Rough figures, taken from calculations and perturbed at random

Calculations on a S_C substitution next to an oxygen atom at an interstitial site in 4H-SiC with approximate HSE06 (remark: S_C–O_i(+2) is lower with its parts further apart) yield a +2/0 level, VBM-referenced of 1.48 eV. With approximate r2SCAN, we obtain for interstitial Al atoms in the +1 charge state in CdTe (zinc-blende) a diffusion barrier (in all three dimensions) of 0.24 eV. With approximate HSE06, we obtain for Zr_B bound to a nearest-neighbour B vacancy, q = -2 in BN (zinc-blende) an activation energy for migration (in all three dimensions) of 5.15 eV. With approximate HSE06, we obtain for Mg at a Hf site beside Al on the Zr site in Hf0.5Zr0.5O2 in hafnia's polar orthorhombic form, with Hf and Zr in alternate (001) planes (remark: Al_Zr–Mg_Hf can rearrange into a lower defect) a binding energy for Al_Zr(-1) + Mg_Hf(-2) → Al_Zr–Mg_Hf(-3) of -0.56 eV. Calculations on a carbon atom occupying an aluminum site paired with a Ca_Al substitution in α-Al2O3 with approximate HSE06 (remark: the host may rearrange around C_Al–Ca_Al(+2)) yield a depth of the +3/+2 level below the CBM of 8.43 eV. Calculations on H at an interstitial site next to Al occupying one Si site in Si2N2O in Cmc21 with approximate HSE06 yield a depth of the 0/-2 level below the CBM of 2.11 eV. With approximate r2SCAN, we obtain for migration of interstitial Ge in WS2 in P63/mmc (bulk 2H, charge 0) (remark: r2SCAN's barrier changed by -0.12 eV from the smaller supercell to the larger, so it may not be converged in the cell's size) a hopping barrier for long-range diffusion (within the (0 0 1) plane) of 0.88 eV. With approximate HSE06, we obtain for a Sn atom occupying a Ge site next to an extra, interstitial F atom in SiGe, ordered as zinc blende (the real alloy is random) (remark: Sn_Ge(0) can rearrange into a lower defect; F_i can rearrange into a lower defect) an equilibrium binding energy at mid-gap of 0.33 eV. With approximate HSE06, we obtain for the nearest-neighbour configuration of the As-on-Si substitution and the As_Si substitutional defect in silicon a charge-conserving binding energy for As_Si(+1) + As_Si(+1) + e⁻ → As_Si–As_Si(+1) of -0.39 eV. Calculations on F atom at an interstitial site in bcc Nb with approximate r2SCAN yield a rate-limiting migration barrier (in all three dimensions) of 0.42 eV. Calculations on the nearest-neighbour configuration of Ta substituting for Hf and one Ba atom in place of a host Hf atom in monoclinic HfO2 with approximate HSE06 yield a binding energy (positive if they attract) (Ba_Hf(-2) + Ta_Hf(-1) → Ba_Hf–Ta_Hf(-3)) of -0.47 eV. Calculations on the Mg-on-Ga substitution paired with a single As atom replacing Ga at nearest-neighbour distance in zinc-blende GaAs with approximate HSE06 yield a neutral complex dissociation energy of 0.7 eV. Calculations on the H_i defect next to the N_i defect in wurtzite AlN with approximate HSE06 (remark: H_i–N_i(-4) may not be converged) yield a binding energy (positive if they attract) (H_i(-1) + N_i(-3) → H_i–N_i(-4)) of -0.71 eV. Calculations on the nearest-neighbour pair of one N atom in place of a host P atom and one Si atom in place of a host Ga atom in cubic GaP with approximate HSE06 yield an energy released by the reaction N_P(0) + Si_Ga(+1) + e⁻ → N_P–Si_Ga(0) of 0.41 eV. With approximate r2SCAN, we obtain for the -5 state of vacancy-assisted Ga on Ti sites (with V_Ti) in TiO2 (rutile) (remark: The guest and the vacancy have formal charges of one sign, so they may repel, and be kept together only by the definition) a rate-limiting migration barrier (within the (0 0 1) plane) of 1.47 eV. Calculations on N on P's site next to a vacancy of In in zinc-blende InP with approximate HSE06 (remark: N_P–v_In(+3) can rearrange into a lower defect; the host may rearrange around N_P–v_In(+3); N_P–v_In can rearrange into a lower defect; v_In(0) can rearrange into a lower defect; the host may rearrange around v_In(0); v_In can rearrange into a lower defect) yield a binding energy for E_F pinned at the valence band's top of 2.02 eV.